Calculated results with some random noise added

Crystal	Case	Method	Remark	Result
wurtzite ZnO	Mg replacing a Zn atom next to N substituting for O	approximate HSE06	-	ε(0/-1) referenced to the valence band edge 1.38 eV
zircon-type HfSiO4	complex of Ti at a Hf site and a V_Hf vacancy	approximate HSE06	Ti_Hf–v_Hf(-4) may not be converged; Ti_Hf–v_Hf(-5) may not be converged	transition level above valence band (-4/-5) 5.45 eV
fluorite CaF2	Y substituting for Ca next to a V_F vacancy	approximate HSE06	-	energy of the +2/+1 transition above the valence band top 7.27 eV
bcc Ta	Sn_Ta + V_Ta complex	approximate r2SCAN	-	activation energy for migration (in all three dimensions) 0.8 eV